(100)-oriented CuGeMn4Se24Ti45 surface [Cmc21, No. 36]
functional: ML-DFT (r2SCAN)
surface energy: 1.2 J/m²

(0001)-oriented Al2CNOSc surface [R-3m, No. 166]
functional: ML-DFT (r2SCAN)
surface energy: 2.2 J/m²

K2NaAu4 [R-3m], (10-14) surface
functional: ML-DFT (r2SCAN)
surface energy: 0.3 J/m²

HfTa4Tl2Se6 [P63/mmc], (0001) surface
functional: ML-DFT (PBEsol)
surface energy: 0.4 J/m²